Neural-network predictions for materials that may not exist (not first-principles results):

[ML-r²SCAN] orthorhombic Sn7V8Pa2B [#71], (130) surface plane: vacuum work function = 4.11 eV